Surrogate-model predictions

surrogate r2SCAN+rVV10 gives NiAl (110) (Pm3̄m)/FeB (001) (Pnma) a work of separation (WoS) of 2.9 J/m².

surrogate r2SCAN+rVV10 predicts that MgAu (100) (Pm3̄m)/Ag₃Sn (001) (Pmmn) has a work of separation (WoS) of 1.81 J/m².

surrogate r2SCAN+rVV10 gives NiSi₂ (111) (Fm3̄m)/TmAu (111) (Pm3̄m) a work of separation (WoS) of 2.68 J/m².

surrogate r2SCAN+rVV10 predicts that CoGa₃ (001) (P4₂/mnm)/LuS (100) (Fm3̄m) has a work of separation (WoS) of 1.96 J/m².

surrogate r2SCAN+rVV10 gives FeNi₃ (100) (Pm3̄m)/MgTi₂O₅ (110) (Cmcm) (remark: this method failed a lab check: work of separation) a work of separation (WoS) of 1.7 J/m².

surrogate r2SCAN+rVV10 gives P63/mmc GaSe(0001) on Immm CsO(010) a work of separation (WoS) of 0.31 J/m².

surrogate r2SCAN+rVV10 predicts that BaNb₇O₉ (001) (P4/mmm)/HfGe₂ (010) (Cmcm) has a work of separation (WoS) of 1.6 J/m².

surrogate r2SCAN+rVV10 gives SrTa₂O₆ (100) (Pnma)/AlGaAs₂ (100) (P4̄m2) [zincblende (110)] a work of separation (WoS) of 1.45 J/m².

surrogate r2SCAN+rVV10 predicts that Nb₃Ge (100) (Pm3̄n)/MgSiN₂ (010) (Pna2₁) (remark: this method failed a lab check: work of separation) has a work of separation (WoS) of 2.83 J/m².

surrogate r2SCAN+rVV10 gives Ru (101̄0) (P6₃/mmc)/Mo (110) (Im3̄m) a work of separation (WoS) of 5.78 J/m².

surrogate r2SCAN+rVV10 gives NbGe₂ (101̄0) (P6₂22)/RuAl (110) (Pm3̄m) a work of separation (WoS) of 3.41 J/m².

surrogate r2SCAN+rVV10 gives P63/mmc Ti(0001) on R-3c AlF3(01-12) (remark: this method failed a lab check: work of separation) a work of separation (WoS) of 1.29 J/m².

surrogate r2SCAN+rVV10 gives R-3c LaCuO3(11-20) on F-43m AlP(110) (remark: this method failed a lab check: work of separation) a work of separation (WoS) of 3.2 J/m².

surrogate r2SCAN+rVV10 gives Rh₂P (110) (Fm3̄m)/La (100) (Fm3̄m) a work of separation (WoS) of 3.3 J/m².

surrogate r2SCAN+rVV10 predicts that Fe (111) (Im3̄m)/CoSn₂ (110) (I4/mcm) has a work of separation (WoS) of 3.08 J/m².

surrogate r2SCAN+rVV10 gives ScPd₃ (100) (Pm3̄m)/Pd₄S (110) (P4̄2₁c) a work of separation (WoS) of 3.99 J/m².

surrogate r2SCAN+rVV10 predicts that Cr (100) (Im3̄m)/BaMoO₃ (100) (Pm3̄m) has a work of separation (WoS) of 4.03 J/m².

surrogate r2SCAN+rVV10 predicts that MnPt (110) (P4/mmm)/CoGa (110) (Pm3̄m) has a work of separation (WoS) of 3.65 J/m².

surrogate r2SCAN+rVV10 gives TaN (112̄0) (P6̄m2)/Ca₃V₂O₈ (201) (C2/m) (remark: this method failed a lab check: work of separation) a work of separation (WoS) of 1.98 J/m².

surrogate r2SCAN+rVV10 gives CrO₂ (110) (P4₂/mnm)/PdCoO₂ (011̄2) (R3̄m) a work of separation (WoS) of 1.9 J/m².

surrogate r2SCAN+rVV10 predicts that SrO (100) (Fm3̄m)/Te (101̄0) (P3₁21) has a work of separation (WoS) of 0.43 J/m².

surrogate r2SCAN+rVV10 gives VFeSb (110) (F4̄3m)/Sr₃Ti₂O₇ (001) (I4/mmm) a work of separation (WoS) of 1.46 J/m².

surrogate r2SCAN+rVV10 predicts that IrGe (001) (Pnma)/RhTe (101̄0) (P6₃/mmc) has a work of separation (WoS) of 1.37 J/m².

surrogate r2SCAN+rVV10 predicts that W₂B (101) (I4/mcm)/Ta₂AlC (0001) (P6₃/mmc) has a work of separation (WoS) of 5.95 J/m².

surrogate r2SCAN+rVV10 predicts that Pt₂B (101̄0) (P6₃/mmc)/SrAu₂O₄ (110) (I4₁/a) (remark: this method failed a lab check: work of separation) has a work of separation (WoS) of 3.05 J/m².

surrogate r2SCAN+rVV10 gives LiCoO₂ (101̄4) (R3̄m)/AgCl (100) (Fm3̄m) a work of separation (WoS) of 0.77 J/m².

surrogate r2SCAN+rVV10 gives I4/mmm Y2BiO2(101) on Fd-3m ZrW2(110) a work of separation (WoS) of 2.52 J/m².

surrogate r2SCAN+rVV10 gives the Ca (111)/MgF₂ (100) interface (remark: this method failed a lab check: a work of adhesion's change between two substrates) an interfacial cleavage energy of 0.49 J/m².

surrogate r2SCAN+rVV10 gives YScO₃ (100) (Pnma)/BeTe (110) (F4̄3m) a work of separation (WoS) of 1.71 J/m².

surrogate r2SCAN+rVV10 gives V₃S (101) (I4̄2m)/LaB₆ (111) (Pm3̄m) a work of separation (WoS) of 2.55 J/m².

surrogate r2SCAN+rVV10 gives P-3m1 PtTe2(0001) on Pnma BaCO3(100) (remark: this method failed a lab check: work of separation) a work of separation (WoS) of 0.29 J/m².

surrogate r2SCAN+rVV10 predicts that V₃B₂ (110) (P4/mbm)/Rh (111) (Fm3̄m) has a work of separation (WoS) of 6.04 J/m².